Surrogate-model predictions

Calculations on an interstitial Li atom next to a Sb substitutional on Zr (Li_i–Sb_Zr) in monoclinic ZrO2 (#14) with ML-predicted HSE yield a pairing energy (positive if bound) for (Sb_Zr–Li_i)²⁺ from Sb_Zr¹⁺ + Li_i¹⁺ of -0.02 eV.
With ML-estimated HSE, we obtain for an interstitial Mn atom next to a Mo substitutional on In (Mn_i–Mo_In) in bixbyite In2O3 (#206) a pairing energy (positive if bound) for Fermi energy at mid-gap of -1.36 eV.
Calculations on an interstitial Li atom next to a B substitutional on Hf (Li_i–B_Hf) in monoclinic HfO2 with surrogate HSE yield a pairing energy (positive if bound) for (B_Hf–Li_i)¹⁻ from B_Hf²⁻ + Li_i¹⁺ of 1.9 eV.
Calculations on a Si substitutional on Hf next to a P substitutional on O (SiHf–PO) in ordered Hf0.5Zr0.5O2 (#7) (ordered alloy phase) with surrogate HSE yield a pairing energy (positive if bound) for (P_O–Si_Hf)¹⁻ from P_O¹⁻ + Si_Hf⁰ of 1.46 eV.
With ML-estimated HSE, we obtain for a Mg substitutional on Ga next to a B substitutional on Ga (MgGa–BGa) in monoclinic Ga2O3 a pairing energy (positive if bound) for neutral pair from neutral constituents of 0.54 eV.
Calculations on a S substitutional on O next to a F substitutional on O (SO–FO) in hexagonal GeO2 with ML-predicted HSE yield a pairing energy (positive if bound) for (F_O–S_O)²⁺ from F_O¹⁺ + S_O¹⁺ of -0.23 eV.
Calculations on a Te substitutional on O next to a Mg substitutional on Sc (TeO–MgSc) in cubic Sc2O3 with estimated HSE yield a pairing energy (positive if bound) for (Mg_Sc–Te_O)¹⁻ from Mg_Sc¹⁻ + Te_O⁰ of 0.74 eV.
Calculations on interstitial C next to interstitial Ga in wurtzite GaN (P63mc) with estimated HSE yield a pairing energy (positive if bound) for neutral pair from neutral constituents of 2.78 eV.